# Values estimated by a neural network for real and hypothetical materials

ML-r2SCAN run on CoAg2Si (P-3m1, trigonal) finished: ΔE_f = 0.0 eV per atom
ML-r2SCAN with HSE06 band edges run on CaAl2/AlGaAs2 (110) contact (remark: this method failed a lab check) finished: electron Schottky barrier = 0.7 eV